Machine-learning estimates, not calculations

1. cubic HoS(100) on top of cubic Ir₃Ge₇(100): estimated r2SCAN+rVV10 work of separation 1.71 J/m^2
2. Pnma ZrPtGe(100) on P63/mcm Ti5Si3(10-10): estimated r2SCAN+rVV10 work of separation 3.87 J/m^2
3. cubic ErMg(110) on top of orthorhombic Ca₂Al₂O₅(010): estimated r2SCAN+rVV10 (remark: this method failed a lab check: work of separation) work of separation 2.27 J/m^2
4. cubic BaNbO₃(111) on top of cubic Na(110): estimated r2SCAN+rVV10 work of separation 0.89 J/m^2
5. cubic MgO(100) on top of InSe(0001) [P6₃/mmc]: estimated r2SCAN+rVV10 work of separation 0.29 J/m^2
6. cubic Co₂MnAl(111) on top of orthorhombic Sr₂Ge(100): estimated r2SCAN+rVV10 (remark: this method failed a lab check: work of separation) work of separation 1.87 J/m^2
7. hexagonal BaAgSb(112̄0) on top of rhombohedral RbSmS₂(101̄4): estimated r2SCAN+rVV10 work of separation 0.7 J/m^2
8. cubic FeNi₃(111) on top of trigonal Li₂CeP₂(0001): estimated r2SCAN+rVV10 (remark: this method failed a lab check: work of separation) work of separation 2 J/m^2
9. orthorhombic NdBO₃(101) on top of orthorhombic ZrO₂(100): estimated r2SCAN+rVV10 work of separation 1.65 J/m^2
10. rhombohedral RbHoO₂(0001) on top of rhombohedral CsICl₂(112̄0): estimated r2SCAN+rVV10 work of separation 0.33 J/m^2
11. P-6m2 TaN(10-11) on Fm-3m ThGe(100): estimated r2SCAN+rVV10 work of separation 2.82 J/m^2
12. hexagonal Zr₃Al₃C₅(0001) on top of cubic Ta(110): estimated r2SCAN+rVV10 work of separation 3.45 J/m^2